compound, theory, remark, result
"AgTaO3/BaHf0.5Sn0.5O3 interface, strained to SrTiO3 (001)", an ML model of a dielectric-dependent hybrid + SOC, this method failed a lab check, valence-band edge of AgTaO3 above that of BaHf0.5Sn0.5O3 1.10 eV
β-Al0.5In0.5GaO3/β-Ga2O3 on β-AlIn0.5Ga0.5O3(010), an ML model of a dielectric-dependent hybrid + SOC, this method failed a lab check, valence-band edge of β-Al0.5In0.5GaO3 above that of β-Ga2O3 0.17 eV
"PbHfO3/BaZrO3 interface, strained to KNbO3 (001)", an ML model of a dielectric-dependent hybrid + SOC, this method failed a lab check, valence-band edge of PbHfO3 above that of BaZrO3 1.03 eV
β-Al1.5In0.5O3/β-AlIn0.5Ga0.5O3 on β-Ga2O3(001), an ML model of a dielectric-dependent hybrid + SOC, this method failed a lab check, valence-band edge of β-Al1.5In0.5O3 above that of β-AlIn0.5Ga0.5O3 -0.31 eV
"Sr0.5Pb0.5SnO3/SrSn0.5Ti0.5O3 interface, strained to AgTa0.75Nb0.25O3 (001)", an ML model of a dielectric-dependent hybrid + SOC, this method failed a lab check, valence-band edge of Sr0.5Pb0.5SnO3 above that of SrSn0.5Ti0.5O3 0.90 eV
"Sr0.5Pb0.5SnO3/BiAl0.5Sc0.5O3 interface, strained to AgNbO3 (001)", an ML model of a dielectric-dependent hybrid + SOC, this method failed a lab check, valence-band edge of Sr0.5Pb0.5SnO3 above that of BiAl0.5Sc0.5O3 -0.06 eV
"β-(Al0.75In0.25)2O3/β-AlGaO3 interface, strained to β-Al0.75Ga1.25O3 (010)", an ML model of a dielectric-dependent hybrid + SOC, this method failed a lab check, valence-band edge of β-Al1.5In0.5O3 above that of β-AlGaO3 -0.21 eV
"β-(Al0.375Ga0.625)2O3/β-(In0.125Ga0.875)2O3 interface, strained to β-Al0.75In0.25GaO3 (010)", an ML model of a dielectric-dependent hybrid + SOC, this method failed a lab check, valence-band edge of β-Al0.75Ga1.25O3 above that of β-In0.25Ga1.75O3 0.05 eV
"PbSnO3/Ba0.5Sr0.5GeO3 interface, strained to NdScO3 (001)", an ML model of a dielectric-dependent hybrid + SOC, this method failed a lab check, valence-band edge of PbSnO3 above that of Ba0.5Sr0.5GeO3 0.29 eV
"SrHfO3/Sr0.5Ca0.5HfO3 interface, strained to PbHfO3 (001)", an ML model of a dielectric-dependent hybrid + SOC, this method failed a lab check, valence-band edge of SrHfO3 above that of Sr0.5Ca0.5HfO3 0.00 eV
"β-(Al0.375Ga0.625)2O3/β-Al0.25In0.25Ga1.5O3 interface, strained to β-AlGaO3 (010)", an ML model of a dielectric-dependent hybrid + SOC, this method failed a lab check, valence-band edge of β-Al0.75Ga1.25O3 above that of β-Al0.25In0.25Ga1.5O3 -0.04 eV
Sr0.5Pb0.5Zr0.25Sn0.75O3/PbZrO3 on Ba0.5Sr0.5ZrO3(001), an ML model of a dielectric-dependent hybrid + SOC, this method failed a lab check, valence-band edge of Sr0.5Pb0.5Zr0.25Sn0.75O3 above that of PbZrO3 -0.34 eV
"La0.5Bi0.5ScO3/KTa0.25Nb0.75O3 interface, strained to BaTiO3 (001)", an ML model of a dielectric-dependent hybrid + SOC, this method failed a lab check, valence-band edge of La0.5Bi0.5ScO3 above that of KTa0.25Nb0.75O3 0.87 eV
"KNbO3/PbZrO3 interface, strained to SrSnO3 (001)", an ML model of a dielectric-dependent hybrid + SOC, this method failed a lab check, valence-band edge of KNbO3 above that of PbZrO3 -0.66 eV
"β-(In0.125Ga0.875)2O3/β-AlIn0.25Ga0.75O3 interface, strained to β-Al0.25In0.25Ga1.5O3 (−201)", an ML model of a dielectric-dependent hybrid + SOC, this method failed a lab check, valence-band edge of β-In0.25Ga1.75O3 above that of β-AlIn0.25Ga0.75O3 0.18 eV
"PbZr0.25Hf0.75O3/SrHf0.25Sn0.75O3 interface, strained to BaSnO3 (001)", an ML model of a dielectric-dependent hybrid + SOC, this method failed a lab check, valence-band edge of PbZr0.25Hf0.75O3 above that of SrHf0.25Sn0.75O3 1.26 eV
PbHfO3/SrZr0.75Hf0.25O3 on Ca0.5Pb0.5HfO3(001), an ML model of a dielectric-dependent hybrid + SOC, this method failed a lab check, valence-band edge of PbHfO3 above that of SrZr0.75Hf0.25O3 1.29 eV
KTaO3/Ba0.5Sr0.5Zr0.75Sn0.25O3 on Ba0.5Pb0.5Hf0.5Ti0.5O3(001), an ML model of a dielectric-dependent hybrid + SOC, this method failed a lab check, valence-band edge of KTaO3 above that of Ba0.5Sr0.5Zr0.75Sn0.25O3 0.45 eV
"β-Ga2O3/β-(Al0.75In0.25)2O3 interface, strained to β-AlGaO3 (−201)", an ML model of a dielectric-dependent hybrid + SOC, this method failed a lab check, valence-band edge of β-Ga2O3 above that of β-Al1.5In0.5O3 -0.01 eV
"Na0.5Ag0.5TaO3/La0.5Y0.5ScO3 interface, strained to SrHf0.25Ti0.75O3 (001)", an ML model of a dielectric-dependent hybrid + SOC, this method failed a lab check, valence-band edge of Na0.5Ag0.5TaO3 above that of La0.5Y0.5ScO3 0.46 eV
"KTaO3/LaScO3 interface, strained to BaSn0.25Ti0.75O3 (001)", an ML model of a dielectric-dependent hybrid + SOC, this method failed a lab check, valence-band edge of KTaO3 above that of LaScO3 -0.05 eV
"β-AlGaO3/β-Al0.5In0.5GaO3 interface, strained to β-AlIn0.5Ga0.5O3 (010)", an ML model of a dielectric-dependent hybrid + SOC, this method failed a lab check, valence-band edge of β-AlGaO3 above that of β-Al0.5In0.5GaO3 -0.18 eV
β-AlIn0.25Ga0.75O3/β-Al1.5In0.25Ga0.25O3 on β-In0.25Ga1.75O3(001), an ML model of a dielectric-dependent hybrid + SOC, this method failed a lab check, valence-band edge of β-AlIn0.25Ga0.75O3 above that of β-Al1.5In0.25Ga0.25O3 0.17 eV
"PbHfO3/PbTiO3 interface, strained to SrHfO3 (001)", an ML model of a dielectric-dependent hybrid + SOC, this method failed a lab check, valence-band edge of PbHfO3 above that of PbTiO3 -0.22 eV